{"formula": "Sn(100) on Mo2C(110) (ζ-Fe2N structure)", "xc": "ML-r2SCAN+rVV10", "remark": "this method failed a lab check", "work of interfacial separation per unit area [J m-2]": 2.80}
{"formula": "Mo3Zn", "sg": "Pm-3n, No. 223", "xc": "ML-r²SCAN", "αV/3 at 300 K [ppm/K]": 6.5}